Properties predicted by machine learning for known or invented materials (not first-principles results).

When Ga3SiP3Pt17Rh6 (P4mm, #99) is calculated with ML-r2SCAN, the imaginary dielectric function ε_2 (interband only) at 0.5 eV is 79. When ZrCoRhIn (F-43m, #216) is calculated with ML-r2SCAN, the imaginary dielectric function ε_2 (interband only) at 0.5 eV is 32.9. When Ba4As3AmO12 (Im-3m, #229) is calculated with ML-r2SCAN, the imaginary dielectric function ε_2 (interband only) at 0.5 eV is 2.87. When Ca8Au2Al (Imm2, #44) is calculated with ML-r2SCAN, the imaginary dielectric function ε_2 (interband only) at 0.5 eV is 66. We ran ML-r2SCAN on La2Pd3GeSn2 (P3m1, #156) and found that its imaginary dielectric function ε_2 (interband only) at 0.5 eV is 53. When SrNi4Bi12 (Im-3) is calculated with ML-r2SCAN, the imaginary dielectric function ε_2 (interband only) at 0.5 eV is 99. When Nb4CoNi6IrW3 (Pmmm, #47) is calculated with ML-r2SCAN, the imaginary dielectric function ε_2 (interband only) at 0.5 eV is 84. When Ta2NiPd3Ge4 (P-4m2, #115) is calculated with ML-r2SCAN, the imaginary dielectric function ε_2 (interband only) at 0.5 eV is 53. When Ga3Mg4In (C2/m, #12) is calculated with ML-r2SCAN, the imaginary dielectric function ε_2 (interband only) at 0.5 eV is 85. We ran ML-r2SCAN on Zn5TaIr6 (Immm, #71) and found that its imaginary dielectric function ε_2 (interband only) at 0.5 eV is 49. We ran ML-r2SCAN on Y2IrTi3Ga4 (P-1, #2) and found that its imaginary dielectric function ε_2 (interband only) at 0.5 eV is 55. When La2Th4In3Te12 (P63mc, #186) is calculated with ML-r²SCAN+rVV10, the imaginary dielectric function ε_2 (interband only) at 0.5 eV is 3.67. We ran ML-r2SCAN on ZrNbCu2Si4 (P4mm, #99) and found that its imaginary dielectric function ε_2 (interband only) at 0.5 eV is 23.2. When Ni15Te5Mo6 (Cmmm, #65) is calculated with ML-r2SCAN, the imaginary dielectric function ε_2 (interband only) at 0.5 eV is 57. When Pd3Ni8In (R3m) is calculated with ML-r2SCAN, the imaginary dielectric function ε_2 (interband only) at 0.5 eV is 109. When TiTa3Mn4 (P4/mmm, #123) is calculated with ML-r2SCAN, the imaginary dielectric function ε_2 (interband only) at 0.5 eV is 20.7.